Estimates, from a fitted model

# ML-estimated fusion temperature [K]; ML-estimated Debye temperature [K]; ML-estimated volume per atom [Å³]; ML-estimated room-temperature thermal conductivity [W m⁻¹ K⁻¹]
B4O: 2200 1300 7.54 70
Tl₃SbO₃: 760 140 21.2 0.8
FeAs₄: 1100 430 17.24 5.6
BrO: 270 140 22.1 2.2
ZrNd: 1500 200 28.7 12
Te₆Ru₂In: 1300 210 25.5 2.6
Mg2Fe: 1100 390 18.02 19
PtKCl₃: 660 150 26.3 1.0